Estimated by a model fitted to DFT

* cubic Sc2O3 (Ia-3), nearest-neighbour configuration of In substituting for Sc and one Li atom in an interstitial position: ML-predicted HSE06 binding energy for all-neutral constituents 0.39 eV
* β-Si3N4, single Ga atom replacing N as a nearest neighbour of substitutional As on the Si site: ML-predicted HSE06 reaction energy gain for As_Si(+1) + Ga_N(0) → As_Si–Ga_N(+1) 1.45 eV
* c-Si, Cr_i-O_i pair: estimated HSE06 binding energy with pair and constituents neutral 0.55 eV
* m-HfO2, 1NN complex of one Cu atom in place of a host Hf atom with Y on the Hf sublattice: ML-HSE06 fixed-charge binding energy (q = -4) -0.4 eV